# A fitted model's guesses for possibly hypothetical materials (not first-principles results)

LaAuGa [P63/mmc], (10-13) surface
functional: ML-DFT (LDA)
surface energy γ: 1.1 J m-2

WIr on top of gallium arsenide (100)
functional: ML-r2SCAN with HSE06 band edges
remark: this method failed a lab check
electron injection barrier: 0.7 eV

R-3m TlBiS2(01-12) on P63/mmc CuS(0001)
functional: ML-r2SCAN+rVV10
remark: this method failed a lab check
work of interfacial separation: 0.9 J m-2

bilayer Ag2TeO3
functional: ML-r2SCAN+rVV10
remark: this method failed a lab check
interlayer separation energy: 0.51 J m-2